Output of a DFT surrogate for materials that may not exist (not first-principles results):

[ML-HSE06 hybrid DFT] non-crystalline SiO₂-Y₂O₃ (molar ratio 88.3:11.7) (remark: a learned potential made the glass): estimated electronic gap counting tail states = 5.94 eV
[ML-HSE06 hybrid DFT] non-crystalline Si₀.₆₃Sc₀.₃₃Y₀.₀₄O₁.₁₉N₀.₄₂ (remark: a learned potential made the glass): estimated electronic gap counting tail states = 4.39 eV
[ML-HSE06 hybrid DFT] non-crystalline S₄₃Se₂₉Sb₂₄Si₄ (remark: a learned potential made the glass): estimated Eg excluding tail states = 1.85 eV
[ML-r2SCAN meta-GGA] amorphous Al82Sc10Ta8 oxynitride with 38% N (remark: a learned potential made the glass): estimated electronic gap counting tail states = 2.91 eV
[ML-r2SCAN meta-GGA] non-crystalline SiO₂-MgO-Al₂O₃ (molar ratio 63:28.3:8.7) (remark: a learned potential made the glass): estimated electronic gap counting tail states = 4.39 eV
[ML-r2SCAN+D3] non-crystalline As₄₄Se₃₈Si₁₈ (remark: a learned potential made the glass): estimated Eg excluding tail states = 1.75 eV
[ML-r2SCAN+D3] non-crystalline Se₇₂Te₁₅Si₁₃ (remark: a learned potential made the glass): estimated Eg excluding tail states = 1.48 eV
[ML-HSE06 hybrid DFT] non-crystalline MgO-B₂O₃-SrO-Y₂O₃ (molar ratio 54.4:20.3:19:6.3) (remark: a learned potential made the glass): estimated electronic gap counting tail states = 5.07 eV
[ML-HSE06 hybrid DFT] amorphous Sb44Y37Ta19 oxynitride with 34% N (remark: a learned potential made the glass): estimated electronic gap counting tail states = 3.12 eV
[ML-r2SCAN meta-GGA] non-crystalline Si₀.₇₉Ta₀.₂₁O₁.₇₈N₀.₂₂ (remark: a learned potential made the glass): estimated electronic gap counting tail states = 2.92 eV
[ML-r2SCAN meta-GGA] non-crystalline SiO₂-Ta₂O₅-TiO₂-Al₂O₃ (molar ratio 68.3:18.3:9.8:3.7) (remark: a learned potential made the glass): estimated electronic gap counting tail states = 3.57 eV
[ML-HSE06 hybrid DFT] non-crystalline SiO₂-Al₂O₃-SrO (molar ratio 68.8:25:6.2) (remark: a learned potential made the glass): estimated electronic gap counting tail states = 5.68 eV